Estimates, from a fitted model

For the model, LiV3Se8 gets an ML-estimated band gap of 0.61 eV.
For the model, the potassium zinc iodide K4ZnI6 gets an ML-estimated band gap of 5.10 eV.